At the ML-HSE06 level, Ca3(BO3)As in P63/mmc shows a predicted band gap of 3.08 eV.

At the ML-HSE06 level, monoclinic ordered MgSnSb1.5P0.5 in C2 shows a predicted band gap of 1.09 eV.

At the ML-HSE06 level, tetragonal Zn9P2PbN2Cl8 in I-42m shows a predicted band gap of 2.66 eV.

At the ML-HSE06 level, cubic Mg3BiN in Pm-3m shows a predicted band gap of 1.20 eV.

According to ML-HSE06, orthorhombic La15IrO16Pt4S8 in Pmm2 has a predicted band gap of 1.37 eV.

At the ML-HSE06 level, HF in Cmc21 shows a predicted band gap of 10.39 eV.

According to ML-HSE06, orthorhombic Na3Ca2Sn4I12Cl3 in Amm2 has a predicted band gap of 1.65 eV.

According to ML-HSE06, monoclinic Cd2TeBr3 in P2_1/c has a predicted band gap of 2.89 eV.